Surrogate-model predictions

estimated HSE06 gives F on C's site next to Mn on Si's site in 4H-SiC (remark: shallow levels aren't counted) a ε(+2/0) − E_V of 1.51 eV.

estimated HSE06 gives the Mn interstitial paired with Nb occupying one Hf site at nearest-neighbour distance in monoclinic HfO2 (P21/c) (remark: shallow levels aren't counted) a location of ε(+4/+3) above the valence band edge of 1.88 eV.